Values estimated by a neural network

ML-r2SCAN+U+rVV10 gives TlScVAt6 (P312) an energy separation to the next valence band of the same spin of 0.026 eV.

ML-DFT (r2SCAN) predicts that Y5AgSi4 (P4/mmm) has a reflectance at 450 nm of 48.7 %.

ML-DFT (r2SCAN) predicts that Y2Ga (P6_3/mmc) has an average interband ε₂ between 800 and 2500 nm of 22.7.

ML-r2SCAN+rVV10 predicts that Ca2InAlO5 (Cmc2_1) has a vibrational free energy F_vib at T = 200 K of 57.3 meV per atom.

ML-DFT (r2SCAN) gives VNiP2 (Pnma) a Poisson's coefficient ν of 0.234.

ML-HSE06 + spin-orbit coupling predicts that the InAlAs (56.25% In)/In0.4375Al0.5625As0.5P0.5 heterojunction (substrate: In0.375Al0.625As(001)) has a predicted band gap E_g of In0.5625Al0.4375As of 1.32 eV.

ML-DFT (r2SCAN) gives Lu4GaSnO (Cmcm) a ρ × λ (worst axis) of 36.5 ×10⁻¹⁶ Ω m².

ML-r2SCAN+rVV10 predicts that Ba8SnGeP8 (P-43n) has a ZPVE of 26.9 meV per atom.

ML-DFT (r2SCAN) gives Sc6P2N (C2/m) a density of states at the Fermi level of 0.600 per eV per atom.

ML-DFT (r2SCAN) predicts that Mg6NiRh5 (Immm) has an energy change from FM to the most stable non-FM ordering of -1 meV per magnetic atom.

ML-DFT (r2SCAN) gives VMo5 (Cmmm) a volume of 15.1 Å3/atom.

ML-DFT (r2SCAN) gives InAg14Sb7P14Au5 (C2) a theoretical density of 7.48 g/cm3.

ML-DFT (r2SCAN) gives ZnRh2Cu (P4/mmm) a hydrostatic bulk modulus of 198 GPa.

ML-r2SCAN+rVV10 shifted to the HSE06 gap predicts that Sr3La3Cu3Au2S11 (P-1) has a RI at 589 nm (along c) of 2.79.

ML-DFT (r2SCAN) gives TlYSbO2 (P3) a volume of 21.5 Å3/atom.

ML-r2SCAN+rVV10 predicts that Sr2GaNbO6 (I4/m) has a theoretical density of 5.96 g/cm3.